These calculated values have been blurred a little, so none is exact

Task: estimate the approximate hybrid DFT (HSE06) result for La on Hf's site next to Sr on Hf's site in HfO2 [Pca21].
Answer: association energy (energy cost of separating the pair) for Fermi level at the conduction band minimum -0.28 eV